Surrogate-model predictions

We ran ML-estimated HSE06 on Mo in interstitial configuration in the +4 charge state in SnO (tetragonal) and found that its long-range migration barrier is 1.25 eV. We ran surrogate HSE06 on the nearest-neighbour configuration of substitutional O on the P site and As occupying one In site in cubic InP (F-43m) and found that its neutral binding energy is 1.18 eV. We ran estimated HSE06 on a complex of Li on the Ga site and Y replacing a Ga atom in monoclinic Ga2O3 and found that its binding energy (positive if they attract) (between neutral defects) is 0.57 eV. When In substituting for C next to Na at a site normally held by C in 4H-SiC is calculated with surrogate HSE06, the binding energy in the neutral charge state is 2.01 eV. We ran ML-HSE06 on substitutional C on the Hf site and interstitial Cu side by side in Hf0.5Zr0.5O2 in hafnia's polar orthorhombic form, with Hf and Zr in alternate (001) planes and found that its binding energy (positive if they attract) (C_Hf(-2) + Cu_i(+1) → C_Hf–Cu_i(-1)) is 2.22 eV. We ran ML-estimated HSE06 on the Cu_Zn substitutional defect and one Cu atom in an interstitial position on neighbouring sites in wurtzite ZnO (remark: shallow levels aren't counted) and found that its (+2/+1) level measured from the valence band maximum is 0.96 eV. We ran surrogate HSE06 on a single Ni interstitial in the first coordination shell of C at an interstitial site in bixbyite In2O3 and found that its Fermi-level-dependent binding energy at the conduction band's bottom is 0.93 eV. We ran ML-HSE06 on a nearest-neighbor pair of a Nb_Mo substitution and substitutional In on the Mo sublattice in 2H-MoS2 (P63/mmc) and found that its energy gain upon In_Mo(-2) + Nb_Mo(-1) → In_Mo–Nb_Mo(-3) is -0.89 eV. We ran ML-HSE06 on the Be_Si-Hf_Si pair in quartz (SiO2) (P3221) and found that its complex binding energy, Be_Si(-1) + Hf_Si(0) → Be_Si–Hf_Si(-1) is 0.58 eV. When a defect pair of W at the Y position and an interstitial vanadium atom in C-type Y2O3 is calculated with estimated HSE06 (remark: shallow levels aren't counted), the (6+/5+) transition level below the conduction band is 4.18 eV. We ran ML-predicted HSE06 on the +3 state of the La interstitial in bulk hexagonal BN and found that its rate-limiting migration barrier is 1.09 eV. When one F atom in place of a host O atom and Ta substituting for Ga on neighbouring sites in InGaZnO4 (P2/m) (an ordered alloy) is calculated with ML-estimated HSE06 (remark: shallow levels aren't counted), the +3/+1 thermodynamic level (from VBM) is 2.97 eV.